# A fitted model's guesses for possibly hypothetical materials (not calculations)

compound, symmetry, functional, remark, minimum lattice thermal conductivity [W m-1 K-1]
Ca2Mn3Al, P63/mmc, ML-r2SCAN, "probably metallic, and in good metals electrons carry most of the heat", 0.86
Cd9Mg2Sr, #141, ML-r2SCAN, "probably metallic, and in good metals electrons carry most of the heat", 0.509
C12H12CoBr2S6P2, #2, ML-r2SCAN+rVV10, -, 0.616
TaAgH6, #148, ML-r2SCAN, -, 0.85
RhPdV3Hf6Se8, #187, ML-r2SCAN, "probably metallic, and in good metals electrons carry most of the heat", 0.706
Y4La4AsSeS6, #215, ML-r2SCAN, "probably metallic, and in good metals electrons carry most of the heat", 0.724
CrTaPoSe4S, #44, ML-r2SCAN+rVV10, "probably metallic, and in good metals electrons carry most of the heat", 0.450
Y2FeCoSi2Rh2C2, #38, ML-r2SCAN, "probably metallic, and in good metals electrons carry most of the heat", 1.29
InIr2Rh, #225, ML-r2SCAN, "probably metallic, and in good metals electrons carry most of the heat", 0.84
Ca3MgSc4, #123, ML-r2SCAN, "probably metallic, and in good metals electrons carry most of the heat", 0.643
C10H6P2O2, #2, ML-r2SCAN+rVV10, -, 0.91
UTl2GeS4, #70, ML-r2SCAN+rVV10, -, 0.373
Co2InZr5La2Si4, #42, ML-r2SCAN, "probably metallic, and in good metals electrons carry most of the heat", 0.85
Al2Cr5Mg, #115, ML-r2SCAN, "probably metallic, and in good metals electrons carry most of the heat", 1.27
Bi2NiTi6, #189, ML-r2SCAN, "probably metallic, and in good metals electrons carry most of the heat", 0.809
Ge2SeS3, #2, ML-r2SCAN+rVV10, -, 0.387